A fitted model's guesses

NiMn(VO4)2 (space group R3) / ML-HSE06 hybrid DFT / predicted band gap 3.01 eV